Formula, Space group, Case, Method, Remark, Result
triclinic Li6V2Ru3F24, P-1, -, ML-HSE06, -, predicted energy gap 2.29 eV
RuSb2 (110)/Sb2S3 (100) interface, -, -, ML-r2SCAN+rVV10 with HSE06 band edges, -, VBM of RuSb2 relative to Sb2S3 0.62 eV
tetragonal Ag2HgPdS4, I-42m, "neutral v(S) defect, in the sulfur-rich limit", ML-r2SCAN+rVV10, -, formation energy E_f 0.79 eV
Pd (111)/K-ended KMgF3 (001) stack, -, -, ML-r2SCAN+rVV10, this method failed a lab check, ideal work of separation 0.42 J/m^2
tetragonal MgHfN2, I4_1/amd, S(N) defect, ML-HSE06, further charges may be stable, (+/0) defect level above the top of the valence band 1.78 eV
a-(SiO2)0.731(GeO2)0.254(La2O3)0.015, -, -, ML-r2SCAN with HSE06's shift, a learned potential made the glass; this method failed a lab check, predicted optical band gap (Tauc) 6.03 eV
NiAl (110)/C54-type TiSi2 (001) stack, -, -, ML-r2SCAN+rVV10, this method failed a lab check, ideal work of separation 3.11 J/m^2
cubic TbOs, Pm-3m, "neutral v(Os) defect, in the osmium-rich limit", ML-r2SCAN, -, formation energy E_f -0.24 eV
cubic Co2TiU, Fm-3m, "U–Ti exchange defect, charge: 0", ML-r2SCAN, -, close anti-site pair energy 0.42 eV
triclinic Hf2Ga2Bi2SO9, P-1, -, ML-r2SCAN+rVV10, -, bulk modulus B_0 110 GPa
rhombohedral CoCr(BO3)2, R-3, -, ML-r2SCAN+U, -, effective mass of a hole (m*_h) 3.3 mₑ
amorphous Si38P12Se50, -, -, ML-r2SCAN+rVV10, a learned potential made the glass, ΔE_f -0.25 eV atom⁻¹
tetragonal Cs6Re3Te2I3Br16, I4mm, -, ML-r2SCAN+rVV10, -, predicted energy gap 0.94 eV
hexagonal ScHf3Si2 (0001), P-62m, -, ML-r2SCAN, -, surface energy σ 1.92 J/m^2
film of AlN (11-20) on Al2Ge2O7 (100), -, -, ML-r2SCAN+rVV10, this method failed a lab check, ideal work of separation 1.82 J/m^2
monoclinic Sr2YBSb2O10, C2, -, ML-r2SCAN, -, E_f -2.62 eV atom⁻¹